Q: What does ML-r2SCAN+rVV10 give for a Ga₉MgCs₂Te₂S₁₂(010) slab (Ibam, #72)?
A: The surface energy is 0.24 J m-2.

Q: What does ML-r2SCAN give for a Pt₃Fe(213̄0) slab (P6₃/mmc, #194)?
A: The surface energy is 1.99 J m-2.

Task: estimate the ML-r2SCAN result for a Sn₂Lu₅O₁₂(111) slab (C2/m, #12).
Answer: surface energy 1.02 J m-2

Q: What does ML-r2SCAN+rVV10 give for a SiTe₃(112) slab (P4/mcc, #124)?
A: The surface energy is 0.24 J m-2.